Compound & Space group & System & Method & Remark & Result \\
\hline
Mg4Sb2O & I4/mmm & Sb vacancy, in the growth that favours it most & ML-r2SCAN+rVV10 with HSE06 band edges & further charges may be stable & midgap formation energy 1.06 eV \\
Na3SbO & Pnnm & interstitial O, in the growth that favours it most & ML-r2SCAN with HSE06 band edges & further charges may be stable & midgap formation energy 0.94 eV \\
Zn$_3$Si$_3$In$_2$N$_8$ & Pc, No. 7 & fluorine interstitial & an ML model of the study of a defect (r2SCAN, against HSE06's band edges) & further charges may be stable & defect formation energy E$_f$ (E$_F$ at midgap, most favorable chemical potentials) 3.48 eV \\
SiC & P3m1, No. 156 & boron dopant on a silicon site, in the growth regime where the defect forms most readily & ML-r2SCAN with HSE06 band edges & further charges may be stable & midgap formation energy 1.54 eV \\
TiNa$_2$RbCsO$_4$ & Ima2, No. 46 & oxygen monovacancy, in the growth regime where the defect forms most readily & ML-r2SCAN+rVV10 with HSE06 band edges & further charges may be stable & midgap formation energy 0.65 eV \\
WYN$_3$ & C2/c, No. 15 & iron dopant on an yttrium site & an ML model of the study of a defect (r2SCAN, against HSE06's band edges) & further charges may be stable & defect formation energy E$_f$ (E$_F$ at midgap, most favorable chemical potentials) 2.99 eV \\
VO$_5$As & P4/n, No. 85 & oxygen self-interstitial, in the growth regime where the defect forms most readily & ML-r2SCAN+rVV10 with HSE06 band edges & further charges may be stable & midgap formation energy 2.57 eV \\
Sn$_3$Cu$_{10}$Cd$_5$Sr$_2$S$_{20}$ & P$\bar{1}$, No. 2 & tin monovacancy, in the growth regime where the defect forms most readily & ML-r2SCAN with HSE06 band edges & further charges may be stable & midgap formation energy 2.22 eV \\
FeAsS & P21/c & S vacancy, in the growth that favours it most & ML-r2SCAN with HSE06 band edges & further charges may be stable & midgap formation energy 3.00 eV \\
BaNaP$_3$O$_9$ & P2$_1$2$_1$2$_1$, No. 19 & gallium dopant on an oxygen site, in the growth regime where the defect forms most readily & ML-r2SCAN with HSE06 band edges & further charges may be stable & midgap formation energy 3.34 eV \\
Ga$_2$Te$_5$ & Cmc2$_1$, No. 36 & nitrogen dopant on a tellurium site, in the growth regime where the defect forms most readily & ML-r2SCAN+rVV10 with HSE06 band edges & further charges may be stable & midgap formation energy 2.22 eV \\
Sn$_7$GeSe$_{16}$ & R$\bar{3}$m, No. 166 & selenium self-interstitial, in the growth regime where the defect forms most readily & ML-r2SCAN+rVV10 with HSE06 band edges & further charges may be stable & midgap formation energy 0.81 eV \\